Values estimated by a neural network for real and hypothetical materials (not simulated directly)

With ML-r²SCAN, we obtain for Nd5Sn15As13Se8 [I4/mcm] a ΔE_f of -0.63 eV atom⁻¹.
Calculations on a largely disordered BeW gate on HfO2, with 2 O/nm² at the interface with ML-r²SCAN (remark: a learned potential made the glass; this method failed a lab check) yield a metal gate effective work function of 3.98 eV.
Calculations on the AgCr8Cu3 (010) surface [P2/c] with ML-r²SCAN yield a surface energy γ of 1.81 J/m2.
With ML-r²SCAN+rVV10 with HSE06 band edges, we obtain for P4/nmm ZrS(001) on P21/c La2SiO5(010) (remark: this method failed a lab check) an n-SBH of 1.92 eV.
With ML-r²SCAN, we obtain for a Hf3Mo gate on ZrO2 (remark: a learned potential made the glass) an ideal work of separation with unrelaxed surfaces of 4.24 J/m2.
With an ML model of the study of adsorption in HSE06+D4 (starting from r²SCAN's structures), we obtain for the Pt6Ti7 (0001) surface [R-3m] an adsorption energy E_ads of OH calculated using HSE06 with the D4 dispersion correction of -2.16 eV.
Calculations on TiCl2 in bilayer form with ML-r²SCAN+rVV10 (remark: this method failed a lab check) yield an ideal work of separation of 0.198 J/m2.
Calculations on the Cs3F9In2 (0001) surface [P6_3/mmc] with ML-RPBE yield a RPBE adsorption energy of C of 4.80 eV.
With ML-GGA-PBEsol, we obtain for the GaHS2 (110) surface [Pna2_1] an ionization potential of 6.38 eV.
With ML-DD-RSH-CAM, we obtain for the point defect Cl_O in MnNiO8P2 [R3] (remark: further charges may be stable) a (0/1-) defect level above the top of the valence band of 3.19 eV.
With ML-r²SCAN+rVV10, we obtain for tetragonal GeO2(100)/GdAlO3(100) (remark: this method failed a lab check) a work of separation W_sep of 2.09 J/m2.
Calculations on the point defect Te_As in AsIn [F-43m] (at the allowed chemical potentials that minimize its formation energy) with ML-r²SCAN+rVV10 with HSE06 band edges (remark: further charges may be stable) yield a defect formation energy at mid-gap of -0.23 eV.
With ML-r²SCAN+rVV10 with HSE06 band edges, we obtain for a Ru(0001)/Li3PO4(110) stack an n-SBH of 4.56 eV.
With ML-r²SCAN, we obtain for the AlCoNiSi (311) surface [F-43m] a surface energy γ of 1.91 J/m2.
Calculations on a W3Ga gate on ZrO2 with ML-r²SCAN (remark: a learned potential made the glass) yield an ideal work of separation with unrelaxed surfaces of 1.61 J/m2.
With ML-r²SCAN, we obtain for Ag6CaPd4 [P-6m2] a Drude plasma frequency of 4.95 eV.
Calculations on a crystalline Ta3TiN4 gate on HfSiO4, with 2 O/nm² at the interface with ML-r²SCAN (remark: a learned potential made the glass; this method failed a lab check) yield a metal gate effective work function of 4.83 eV.
Calculations on CuNa3O12Ta4 [P-1] with ML-r²SCAN yield an average electron effective mass of 1.13 m_e.
Calculations on ML Sb2Te3 on a ZrN(100) electrode with ML-r²SCAN+rVV10 with HSE06 band edges (remark: this method failed a lab check) yield an n-SBH of -0.44 eV.
With ML-r²SCAN, we obtain for the (10-11) surface of Y2MgPtO6 [R3] an ionization potential of 4.34 eV.
Calculations on Be23CrO24 [P3m1] with ML-r²SCAN+U+rVV10 yield a m_h* of 18.7 m_e.
With ML-r²SCAN+rVV10 with HSE06 band edges, we obtain for the point defect O_Sb in chalcopyrite Sb2SnZn (at the allowed chemical potentials that minimize its formation energy) (remark: further charges may be stable) a defect formation energy at mid-gap of 2.04 eV.
Calculations on LaY5Ge2 [I4/mmm] with ML-r²SCAN yield a ΔE_f of -0.48 eV atom⁻¹.
With ML-r²SCAN, we obtain for Ba3Ca6IrPu2 [R-3m] a Drude plasma frequency of 1.18 eV.